Surrogate-model predictions

Within surrogate HSE06, Al replacing a Zn atom paired with Hf replacing a Zn atom in crystalline InGaZnO4, with Ga and Zn ordered in rows is found to have a complex binding energy for total charge +3 of -0.51 eV. Within ML-estimated HSE06, the Al_Hf-Si_O pair in m-HfO2 is found to have an energy gain upon Al_Hf(-1) + Si_O(+2) → Al_Hf–Si_O(+1) of 2.7 eV.